| compound | space group | case | functional | remark | transition level above valence band (+1/0) [eV] |
|---|---|---|---|---|---|
| ZrOS (zirconium oxide sulfide) | P2₁3 | N_O defect | ML-r2SCAN with HSE06 band edges | further charges may be stable | 0.74 |
| Zn₃HgTe₃S | Cm | Teᵢ defect | ML-r2SCAN+rVV10 with HSE06 band edges | further charges may be stable | 0.35 |
| HfS₃ (hafnium trisulphide) | Cmcm | As_S defect | ML-DD-RSH-CAM | further charges may be stable | 0.98 |
| Mg4Sb2O | I4/mmm | O vacancy | ML-DFT-HSE06 | further charges may be stable | 0.67 |
| BaSiF₆ (barium fluosilicate) | R-3m | N_Si defect | ML-r2SCAN with HSE06 band edges | further charges may be stable | 2.74 |
| Li₄SrP₂ | R-3m | Ho_Sr defect | ML-DFT-HSE06 | further charges may be stable; 4f levels left out | 1.64 |
| CuMgVO₄ | Cmcm | Ga_Mg defect | ML-DFT-HSE06 | further charges may be stable | 1.46 |
| LaBiCu₂O₂Se₂ | P4mm | Mg_Cu defect | ML-r2SCAN with HSE06 band edges | further charges may be stable | 1.02 |
| SrCaTi₂N₄ | P-1 | Se_N defect | ML-DFT-HSE06 | further charges may be stable | 2.38 |
| NiGeO2 | P21 | interstitial H | ML-DFT-HSE06 | further charges may be stable | 1.48 |
| Sr2MgWO6 | I4/m | interstitial H | ML-r2SCAN with HSE06 band edges | further charges may be stable | 3.74 |
| BaCuScTe₂Se | Cmcm | Zr_Sc defect | ML-DFT-HSE06 | further charges may be stable | 0.86 |
| ordered Mg₀.₂₅Zn₀.₇₅Se | P-43m | Al_Mg defect | ML-r2SCAN with HSE06 band edges | further charges may be stable | 2.63 |
| CdMgTe2 | P3m1 | Te on Cd's site | ML-DFT-HSE06 | further charges may be stable | 0.60 |
| chalcopyrite BeSnP₂ | - | Sn_Be defect | ML-r2SCAN with HSE06 band edges | further charges may be stable | 1.60 |
| FeO (iron monoxide) | C2/c | V_O defect | ML-r2SCAN with HSE06 band edges | further charges may be stable | 0.94 |
| AgCd₃InS₅ | P1 | Cdᵢ defect | ML-r2SCAN+rVV10 with HSE06 band edges | further charges may be stable | 1.68 |
| LiZrNiGa | F-43m | Ga vacancy | ML-r2SCAN with HSE06 band edges | further charges may be stable | 0.46 |
| CaB₄S₇ | Pmn2₁ | F_S defect | ML-DFT-HSE06 | further charges may be stable | 2.85 |
| SrMg₂S₃ | P-3m1 | F_S defect | ML-DFT-HSE06 | further charges may be stable | 3.51 |
| Sc2Se3 | C2/m | Cu on Se's site | ML-r2SCAN with HSE06 band edges | further charges may be stable | 1.21 |
| KSrPS₄ | Pnma | In_S defect | ML-DFT-HSE06 | further charges may be stable | 2.04 |
| Sc₂CF₂ | P-3m1 | Al_C defect | ML-r2SCAN+rVV10 with HSE06 band edges | further charges may be stable | 1.28 |
| CeCd₃P₃ | P6₃/mmc | Pᵢ defect | ML-r2SCAN with HSE06 band edges | further charges may be stable | 0.44 |
| BiIrS | P2₁3 | F_S defect | ML-r2SCAN with HSE06 band edges | further charges may be stable | 1.22 |
| C₁₄H₂₀O₄ | P-1 | V_O defect | ML-DD-RSH-CAM | further charges may be stable | 2.10 |
| HLi₂NbS₄ | Ama2 | Mo_Nb defect | ML-r2SCAN with HSE06 band edges | further charges may be stable | 1.78 |
| SrMg₁₅Se₈S₈ | Fmm2 | H_S defect | ML-r2SCAN+rVV10 with HSE06 band edges | further charges may be stable | 2.24 |
| MgSe (magnesium selenide) | Fm-3m | Mgᵢ defect | ML-r2SCAN+rVV10 with HSE06 band edges | further charges may be stable | 2.62 |
| monoclinic Sr5Ge2N6 | C2/c, no. 15 | Sm on the Ge site | ML-r2SCAN with HSE06 band edges | further charges may be stable; 4f levels left out | 0.64 |
| Mg₂GeO₄ (magnesium orthogermanate) | Pnma | Fe_Mg defect | ML-DFT-HSE06 | further charges may be stable | 3.02 |
| ordered Cd₀.₈₇₅Hg₀.₁₂₅Te | F-43m | In_Cd defect | ML-r2SCAN+rVV10 with HSE06 band edges | further charges may be stable | 1.26 |